Compound & Symmetry & Method & G [GPa] \\
\hline
monoclinic Mg4 Po3 S1 Te12 Zn12 & P2$_1$, monoclinic & ML-r2SCAN+rVV10 & 19.9 \\
tetragonal Ge9 Hf6 Zr2 & I4/mcm, tetragonal & ML-r2SCAN+rVV10 & 77 \\
Ca6InFe7Pd8 & Cmcm & ML-r2SCAN meta-GGA & 32.1 \\
orthorhombic Al7 Co2 Cu7 & Pmmm, orthorhombic & ML-r2SCAN meta-GGA & 70 \\
rhombohedral In1 Nb3 Si2 Ti3 & R$\bar{3}$m, rhombohedral & ML-r2SCAN meta-GGA & 63 \\
tetragonal Cu2 Mg1 Y2 & P4/mbm, tetragonal & ML-r2SCAN meta-GGA & 17.3 \\
cubic Co1 V3 Zr2 & F$\bar{4}$3m, cubic & ML-r2SCAN meta-GGA & 44.6 \\
tetragonal F10 Li1 Sc1 Sn1 Zr1 & I4/mmm, tetragonal & ML-r2SCAN+rVV10 & 34.9 \\
cubic Pt1 Tl1 Zn6 & Pm$\bar{3}$, cubic & ML-DFT (PBEsol) & 31.1 \\
orthorhombic P2 Y3 & Pnma, orthorhombic & ML-r2SCAN meta-GGA & 51 \\
MnTa2TiTe6 & R-3 & ML-r2SCAN meta-GGA & 31.9 \\
triclinic Co1 Li2 O20 Ti4 V4 & P1, triclinic & ML-r2SCAN+U & 47.1 \\